Compound; Space group; System; Method; Remark; Result
Fm-3m Li2O(111) on I-42d CuSeC2(100); -; -; ML-r²SCAN+rVV10 with HSE06 band edges; -; VBO (Li2O − CuSeC2) -0.5 eV
LaW2O7; I4/mmm; -; ML-r²SCAN; without LO-TO splitting; highest-frequency Γ mode without LO–TO splitting 872 1/cm
Ni3Al (trinickel aluminide); No. 225; (210)-oriented surface; ML-r²SCAN; -; work function Φ 4.5 eV
Fm-3m PbTe(100) on P-43m Cu3TaS4(110); -; -; ML-r²SCAN+rVV10 with HSE06 band edges; -; VBO (PbTe − Cu3TaS4) 0.6 eV
junction between GaAsP (P content 18.75%) and InP, strained to Al0.5Ga0.5P (001); -; -; ML-HSE06 + SOC; this method failed a lab check; CBO (InP − GaAs0.8125P0.1875) -0.5 eV
Li3In3Sn5; No. 215; In–Sn antisite pair, charge: 0; ML-r²SCAN; -; close anti-site pair energy 0.1 eV
GeSiSe4; Aea2; -; ML-r²SCAN+rVV10; without LO-TO splitting; highest-frequency Γ mode without LO–TO splitting 458 1/cm
Ir2GeTe; No. 26; -; ML-GGA-PBEsol; -; formation energy -0.1 eV per atom
Al2O3 (100) (β-gallia type)–La (001) interface; -; -; ML-r²SCAN+rVV10 with HSE06 band edges; -; Ec − EF at the interface 1.3 eV
Y8SiTe4S3; No. 166; -; ML-HSE; -; formation energy -1.8 eV per atom
junction between GaAs and Al0.75Ga0.25As0.875Sb0.125, strained to In0.8125Ga0.1875P (001); -; -; ML-HSE06 + SOC; this method failed a lab check; VBO (GaAs − Al0.75Ga0.25As0.875Sb0.125) 0.3 eV
Gd2AgP2O; C2/m; neutral P vacancy, P-rich; ML-r²SCAN; -; formation energy 1.5 eV
rock salt-type KCl (001)–CuAu (101) interface; -; -; ML-r²SCAN+rVV10 with HSE06 band edges; -; Ec − EF at the interface 3.1 eV
junction between GaAsSb (Sb content 18.75%) and GaAs, strained to In0.4375Ga0.5625As (001); -; -; ML-HSE06 + SOC; this method failed a lab check; CBO (GaAs − GaAs0.8125Sb0.1875) 0.0 eV
junction between KNbO3 and BiInO3, strained to La0.5Y0.5ScO3 (001); -; -; an ML model of a dielectric-dependent hybrid + SOC; this method failed a lab check; VBO (KNbO3 − BiInO3) -0.6 eV
PtIr2; No. 129; Ir_i diffusion, path: the easiest; ML-r²SCAN on a learned potential's paths; -; barrier height for migration 0.9 eV
Ca2S2O7; Cm; -; ML-r²SCAN; -; hole effective mass 6 mₑ
MgCa3S4; Pmc21; -; ML-r²SCAN; -; formation energy -2.2 eV per atom
a-Hf25Sc7.5Si7.1O30.2N30.2; -; -; ML-r²SCAN+rVV10; a learned potential made the glass; modulus of elasticity 156 GPa
MoWC2O10; P21/m; (10-1) surface; ML-r²SCAN+D4; -; ionization potential 8.6 eV
KZn2(HPO4)(PO4); No. 2; native K interstitial; ML-r²SCAN with HSE06 band edges; further charges may be stable; (0/+1) donor level above the valence band 5.1 eV
Ge7AsTe6; R-3; (3-1-21) surface; ML-r²SCAN; -; H adsorption energy (r2SCAN) 0.1 eV
TaMnGe; Pnma; Mn migration by the vacancy mechanism, path: the easiest; ML-r²SCAN on a learned potential's paths; -; barrier height for migration 2.0 eV
ZrTa3La4; No. 139; neutral vacant La site, La-rich; ML-r²SCAN; -; formation energy 1.7 eV